# A fitted model's guesses for materials that may not exist (not simulated directly)

ML-r2SCAN gives amorphous In17.7Zn11.6Sn10.8O59.8 (remark: a learned potential made the glass) a static dielectric constant of 15.4.

ML-r2SCAN predicts that BaPd4ZnSn2 (space group R-3m) has a plasma energy ħω_p of 5.18 eV.

ML-HSE06 gives C8H11NO7 (space group P-1) a predicted energy gap of 3.96 eV.

ML-r2SCAN predicts that Mg4P6N12Te (space group I-43m) has an ε_∞ (r2SCAN) of 3.89.

ML-r2SCAN gives LaNi3 on Si(110) an interfacial energy per unit area (γ_int) of -0.89 J/m^2.

ML-r2SCAN predicts that amorphous Al20.1La11.4Ta4.2Si2.3O62.1 (remark: a learned potential made the glass) has a predicted gap with tail states of 4.21 eV.

ML-r2SCAN gives the (20-23) surface of Ac6Cd3HgTe4S9 (space group P63mc) an E_vac − E_VBM of 5.08 eV.

ML-r2SCAN gives YNbNi2Sn2 (space group Pmn21) a CBM effective mass of 0.76 m₀.

ML-r2SCAN predicts that Cu alloyed with Sc (T = 550 K) has a ΔG_seg (bulk → GB) of -0.83 eV.

ML-r2SCAN gives Ni2MnTe3 (space group C2/m) an elastic shear modulus of 20.1 GPa.

ML-r2SCAN+rVV10 gives amorphous B31.2Ca5.3Ga4.5O58.9 (remark: a learned potential made the glass) a formation energy E_f of -2.60 eV per atom.

ML-HSE06 with spin–orbit coupling gives the interface of Zn0.9375Cd0.0625S0.625Te0.375 with AlP0.6875Sb0.3125, (001) orientation, at the in-plane lattice constant of GaAs (remark: this method failed a lab check) a conduction band step from Zn0.9375Cd0.0625S0.625Te0.375 to AlP0.6875Sb0.3125 of -0.13 eV.

ML-r2SCAN+rVV10 with HSE06 band edges gives ML PdS2 in contact with HfN (100) (remark: this method failed a lab check) a φ_Bn of 0.96 eV.

ML-r2SCAN+rVV10 predicts that Fm-3m Pt(111) on Im-3m K(110) (remark: this method failed a lab check) has a work of separation (WoS) of 1.78 J/m^2.

ML-r2SCAN+rVV10 predicts that Fr3Ba3Al2Bi3Sb3 (space group P21/c) has a formation energy per atom of -0.78 eV per atom.

ML-r2SCAN predicts that a (100)-oriented SnNb3O6 surface (space group Pm) has a WF of 4.30 eV.

ML-r2SCAN+rVV10 gives Ni (001) on N-terminated ε-Fe2N-structured Ta2N (11−21) (remark: this method failed a lab check) an interfacial cleavage energy of 3.36 J/m^2.

ML-r2SCAN predicts that Pd2NiBi (space group P21/m) has a formation energy per atom of -0.09 eV per atom.

ML-r2SCAN+rVV10 gives amorphous Sn16.5Ti8.1Ga6.3In4.2O64.9 (remark: a learned potential made the glass) a formation energy E_f of -2.16 eV per atom.

ML-r2SCAN predicts that VWSi2 (space group Pmma) has a resistivity ρ at 300 K of 22.2 μΩ·cm.

ML-RPBE gives a (011)-oriented Tm6Ni2Si surface (space group Immm) an E_ad of H using RPBE of -0.93 eV.

ML-r2SCANh gives Cu3CGe4O12 (space group Pm) (remark: without LO-TO splitting) a highest optical phonon frequency at Γ of 1401 cm⁻¹.

ML-r2SCAN+rVV10, averaged at 300 K gives CdGa4Sb4Se (space group Cm) an average hole effective mass of 0.293 m₀.

ML-r2SCAN gives NbNi on HfSiO4 (remark: a learned potential made the glass) an unrelaxed work of separation of 1.68 J/m^2.